Properties predicted by machine learning for materials that may not exist (not first-principles results):

Compound & Method & Remark & Result \\
\hline
amorphous SiTaLaO$_{x}$ (Si:Ta:La = 68:27:5) & ML-r2SCAN & a learned potential made the glass & predicted band gap (tail states included) 4.1 eV \\
amorphous Mg-Y-Ti-O-N (cation ratio Mg:Y:Ti = 53:42:5, N/(N+O) = 0.37) & ML-HSE06 & a learned potential made the glass & predicted band gap (tail states included) 3.2 eV \\
amorphous 50.9Al$_{2}$O$_{3}$·27.7Ta$_{2}$O$_{5}$·12.5SiO$_{2}$·8.9TiO$_{2}$ & ML-HSE06 & a learned potential made the glass & predicted band gap (tail states included) 4.7 eV \\
amorphous Si75Ho21Ti4 oxide & ML-r2SCAN & a learned potential made the glass & predicted band gap (tail states included) 3.7 eV \\
amorphous La36As34Al30 oxide & ML-r2SCAN & a learned potential made the glass & predicted band gap (tail states included) 4.0 eV \\
amorphous SiTaTiO$_{x}$ (Si:Ta:Ti = 61:31:8) & ML-HSE06 & a learned potential made the glass & predicted band gap (tail states included) 5.0 eV \\
amorphous Ge–Si–Te–S (36 at.% Ge, 13 at.% Si, 27 at.% Te and 24 at.% S) & ML-r²SCAN+D3 & a learned potential made the glass & predicted band gap E$_{g}$ excluding band-tail states 1.3 eV \\
amorphous Ta–Sb–Te–S (13 at.% Ta, 22 at.% Sb, 34 at.% Te and 31 at.% S) & ML-HSE06 & a learned potential made the glass & predicted band gap E$_{g}$ excluding band-tail states 1.6 eV \\
amorphous Mg59As18Al15Ti8 oxide & ML-r2SCAN & a learned potential made the glass & predicted band gap (tail states included) 3.5 eV \\
amorphous La80Si20 oxide & ML-HSE06 & a learned potential made the glass & predicted band gap (tail states included) 5.1 eV \\
amorphous SiTaYO$_{x}$ (Si:Ta:Y = 50:35:15) & ML-HSE06 & a learned potential made the glass & predicted band gap (tail states included) 5.1 eV \\
amorphous Ga–As–Se–S (15 at.% Ga, 18 at.% As, 18 at.% Se and 49 at.% S) & ML-r²SCAN+D3 & a learned potential made the glass & predicted band gap E$_{g}$ excluding band-tail states 1.7 eV \\
amorphous Si-Ti-O-N (cation ratio Si:Ti = 79:21, N/(N+O) = 0.4) & ML-HSE06 & a learned potential made the glass & predicted band gap (tail states included) 3.0 eV \\
amorphous Se54Y42La4 oxynitride with 28% N & ML-HSE06 & a learned potential made the glass & predicted band gap (tail states included) 3.6 eV \\
amorphous Si73Ti17La10 oxide & ML-HSE06 & a learned potential made the glass & predicted band gap (tail states included) 4.9 eV \\
amorphous Si-Al-O-N (cation ratio Si:Al = 79:21, N/(N+O) = 0.07) & ML-r2SCAN & a learned potential made the glass & predicted band gap (tail states included) 4.4 eV \\
amorphous Ge18Se6S25Si51 & ML-HSE06 & a learned potential made the glass & predicted band gap E$_{g}$ excluding band-tail states 2.1 eV \\
amorphous Ta-Si-Mg-O-N (cation ratio Ta:Si:Mg = 49:38:13, N/(N+O) = 0.34) & ML-HSE06 & a learned potential made the glass & predicted band gap (tail states included) 3.4 eV \\
amorphous Ga–Ge–Se (18 at.% Ga, 13 at.% Ge and 69 at.% Se) & ML-r²SCAN+D3 & a learned potential made the glass & predicted band gap E$_{g}$ excluding band-tail states 1.6 eV \\
amorphous Si–As–Se (24 at.% Si, 41 at.% As and 35 at.% Se) & ML-HSE06 & a learned potential made the glass & predicted band gap E$_{g}$ excluding band-tail states 2.2 eV \\
amorphous Ga–Ge–Se–S (6 at.% Ga, 9 at.% Ge, 54 at.% Se and 31 at.% S) & ML-r²SCAN+D3 & a learned potential made the glass & predicted band gap E$_{g}$ excluding band-tail states 1.7 eV \\
amorphous Se87Ta13 oxide & ML-HSE06 & a learned potential made the glass & predicted band gap (tail states included) 4.1 eV \\
amorphous Ge31Si21Se27Te21 & ML-r²SCAN+D3 & a learned potential made the glass & predicted band gap E$_{g}$ excluding band-tail states 1.3 eV \\
amorphous Si-Ti-O-N (cation ratio Si:Ti = 83:17, N/(N+O) = 0.19) & ML-r2SCAN & a learned potential made the glass & predicted band gap (tail states included) 2.2 eV \\